Estimates, from a fitted model

ML-estimated band gap energy [eV]:
RuSbS is 1.0
Mg$_{6}$Se$_{5}$Cl$_{2}$ is 3.9
OsHg$_{6}$Rb$_{4}$Se$_{10}$ is 1.4
AgSrNaS$_{2}$ is 2.6
Ce$_{0.69}$Sm$_{0.31}$O$_{1.9}$ is 3.1
Bi$_{2}$Ag$_{2}$Ga$_{2}$S$_{3}$Cl$_{8}$ is 2.3
LiNiTe$_{2}$O$_{8}$ is 3.1
WS$_{1.32}$Se$_{0.68}$ is 1.9
CoVO$_{4}$ is 1.6
GaAs$_{0.98}$N$_{0.02}$ is 1.3
Te0.2Zr0.8SnF6 is 4.1
CdGeSb0.06As1.94 is 0.55
HfSe$_{1.73}$S$_{0.27}$ is 1.2
Al$_{3}$InP$_{4}$ is 2.4
Ag$_{1.8}$Mn$_{0.2}$O is 1.3
W$_{3}$AgRb$_{3}$O$_{11}$ is 3.2
K2TiI6 is 1.1
K$_{0.02}$Na$_{0.98}$As is 1.1
Dy2MnCuO6 is 1.4
Al$_{7}$CeS$_{12}$ is 2.6
Na3SrMnN3 is 0.9
Ti$_{0.03}$Li$_{2.97}$N is 2.2
P0.8Si0.2 is 1.1
EuBSb$_{2}$O$_{8}$ is 3.0